Crystal, Space group, System, Functional, Remark, Result
"InₓGa₁₋ₓSb (x = 0.0625)/InAs, strained to In₀.₀₆₂₅Ga₀.₉₃₇₅Sb (001)", -, -, ML-HSE06 with spin–orbit coupling, this method failed a lab check, conduction band offset Ec(second layer) − Ec(first layer) -0.8 eV
1L-ZrSe₂/TaN(100), -, -, ML-r2SCAN+rVV10, -, unrelaxed W_sep 1.7 J/m²
(TiO₂)₀.₆₃(HfO₂)₀.₂₄(BaO)₀.₁₃ glass, -, -, ML-DFT (r2SCAN), a learned potential made the glass, static dielectric constant ε0 23
cubic KCl(100) on cubic ZnAl₂O₄(110), -, -, ML-r2SCAN+rVV10 with HSE06 band edges, -, valence band offset Ev(film) − Ev(substrate) -0.3 eV
Ta₃ZrCo₄, Pm3̄m, (100) slab, an ML model of the study of adsorption in HSE06+D4 (starting from r2SCAN's structures), -, HSE06-D4 Ead of F -2.4 eV
Hf₂ZrN₄, C2/m, -, ML-DFT (r2SCAN), -, B0 209 GPa
Zr₃RhIrIn₃, P6̄, -, ML-DFT (r2SCAN), -, B0 128 GPa
Ag₂ZnGeS₄, I4̄, "neutral zinc vacancy (V_Zn), Zn-rich", ML-DFT (r2SCAN), -, E_form 3.5 eV
lithiophosphate-structured Li₃PO₄(010)/Au(001) interface, -, -, ML-r2SCAN+rVV10 with HSE06 band edges, -, barrier height ΦBn 5.0 eV
ZrTa₃W₄, Im3̄m, -, ML-DFT (r2SCAN), -, ωp 7.6 eV
wurtzite-structured BeO(101̄0)/Al(111) interface, -, -, ML-r2SCAN+rVV10 with HSE06 band edges, -, barrier height ΦBn 4.5 eV
Zn₃SnBr₈, P4₂/mnm, -, ML-DFT (r2SCAN), -, predicted E_gap 3.2 eV
Sr5Zn2(BO3)4Br2, C2/c, -, ML-DFT (r2SCAN), -, εs 10
Ti2V5W5, P3m1, "neutral W vacancy, W-rich", ML-DFT (r2SCAN), -, E_form 3.4 eV
KLi₄NbO₅, P1̄, "titanium dopant on a niobium site (Ti_Nb), in the growth that favours it most", ML-r2SCAN with HSE06 band edges, further charges may be stable, formation energy for EF in the middle of the band gap -0.6 eV
K0.5Na0.5NbO3/PbSnO3 on PbHf0.75Ti0.25O3(001), -, -, an ML model of a dielectric-dependent hybrid with spin–orbit coupling, this method failed a lab check, conduction band offset Ec(second layer) − Ec(first layer) 0.5 eV
interface between a-Zr₀.₆Si₀.₄O₁.₇₁N₀.₁₉ and GaN, -, -, ML-r2SCAN with hybrid band edges, a learned potential made the glass; this method failed a lab check, conduction-edge offset (barrier for electrons) 2.0 eV
Zr₁₈Ti₃InAu₂, P6̄m2, -, ML-DFT (r2SCAN), -, ωp 2.2 eV
GeSb2S4, R-3m, interstitial S, ML-hybrid DFT (HSE06), further charges may be stable, transition level ε(+/0) measured from the VBM 0.3 eV
CdZnSe2, Pmn21, "Li on Zn's site, in the growth that favours it most", ML-r2SCAN+rVV10 with HSE06 band edges, further charges may be stable, formation energy for EF in the middle of the band gap 0.0 eV
Zr₁₃In₃, Amm2, -, ML-DFT (r2SCAN), -, predicted E_gap 0.0 eV
amorphous Ge9Se53Te38, -, -, ML-r2SCAN+rVV10, a learned potential made the glass, ρ 4.9 g cm⁻³
InAs0.625P0.375/Hg0.3125Mg0.6875Se on InAs(110), -, -, ML-HSE06 with spin–orbit coupling, this method failed a lab check, conduction band offset Ec(second layer) − Ec(first layer) 0.4 eV
ordered Sr₀.₅Ca₀.₅Ti₄Hg₃O₁₂, C2, -, ML-r2SCAN+U, -, mh* 3.0 m₀